Estimates, from a fitted model

AlZnNiAu has an ML-estimated CTE that is 9.6 ×10⁻⁶ K⁻¹.